At the ML-r2SCAN level, Ba2RaLa4Ga3 [P-4m2] shows a stiffness coefficient c11 of 41 GPa.